Rough figures, taken from calculations and perturbed at random

At the approximate HSE06 level, Si(Ga)-Si(Ga) in beta-Ga₂O₃ shows a binding energy of the complex for neutral defects (isolated defects minus complex) of -0.8 eV. At the approximate HSE06 level, Mg on Hf's site next to W on Hf's site in monoclinic HfO2 (space group P21/c) shows a trap level E_t − E_v (3-/2-) of 5.63 eV. According to approximate HSE06, N(As)-B(Ga) in zinc-blende GaAs (remark: B_Ga–N_As(-2) has rearranged away from the named sites) has a trap level E_t − E_v (2-/0) of 0.75 eV. According to approximate HSE06, V(B) in cubic BAs has an acceptor ionization energy (-/0) of 0.9 eV. At the approximate HSE06 level, Gaᵢ-B(Ga) in α-GaN (remark: the host may rearrange around B_Ga–Ga_i(-1)) shows a binding energy of the complex for B(Ga)× + Gaᵢ• + 2 e⁻ → (B(Ga)–Gaᵢ)′ (isolated defects minus complex) of 3.87 eV. At the approximate HSE06 level, N(O)-N(O) in alpha-quartz GeO₂ shows a binding energy of the complex for neutral defects (isolated defects minus complex) of 1.16 eV. At the approximate HSE06 level, Hᵢ-F(O) in ZrSiO₄ (space group I4₁/amd) shows an acceptor ionization energy (-/0) of 5.88 eV. At the approximate HSE06 level, diffusion of interstitial potassium in 3C-SiC (q = +1, unpaired electrons: 2) (remark: If the spin changes on the way, to 0 unpaired electrons, the barrier in r2SCAN could be as low as 1.42 eV; If the spin changes on the way, to 0 unpaired electrons, the barrier in HSE06 could be as low as 1.24 eV) shows a migration barrier in all three dimensions of 1.57 eV. At the approximate HSE06 level, O(N)-C(B) in zinc-blende BN (remark: C_B–O_N(-3) has rearranged away from the named sites; some electrons of C_B–O_N(-3) may be the host's own) shows a binding energy of the complex for C(B)′ + O(N)′ + e⁻ → (C(B)–O(N))′′′ (isolated defects minus complex) of 2.07 eV. According to approximate HSE06, Ag migration by the interstitial mechanism in Si (space group Fd-3m) (diamond-cubic, charge +1) has a migration barrier in all three dimensions of 0.29 eV. At the approximate HSE06 level, V(N)-Hf(Al) in wurtzite AlN shows an acceptor ionization energy (-/0) of 4.15 eV. At the approximate HSE06 level, Al on Si's site next to B on Si's site in α-quartz SiO2 (space group P3221) (remark: the host may rearrange around Al_Si–B_Si(+1); the host may rearrange around Al_Si–B_Si(0)) shows a donor ionization energy (0/+) of 7.58 eV. According to approximate HSE06, Hf(Si)-Hf(Si) in beta-Si₃N₄ has a trap level E_t − E_v (2-/-) of 5.04 eV. According to approximate HSE06, diffusion of interstitial cobalt in bixbyite Sc₂O₃ (q = +3) (remark: r2SCAN's barrier changed by -0.30 eV from the smaller supercell to the larger, so it may not be converged in the cell's size; At the highest saddle the closed shell isn't the lowest electronic state; If the spin changes on the way, to 2 unpaired electrons, the barrier in r2SCAN in the smaller cell could be as low as 2.16 eV; If the spin changes on the way, to 4 unpaired electrons, the barrier in r2SCAN could be as low as 2.07 eV; If the spin changes on the way, to 4 unpaired electrons, the barrier in HSE06 could be as low as 1.94 eV) has a migration barrier in all three dimensions of 3.17 eV. According to approximate HSE06, Y(Al)-F(O) in α-Al₂O₃ has a binding energy of the complex for E_F = E_v + E_g/2 (isolated defects minus complex) of 0.19 eV. At the approximate HSE06 level, V(O)-Si(Zr) in monoclinic ZrO₂ shows an acceptor ionization energy (-/0) of 4.36 eV.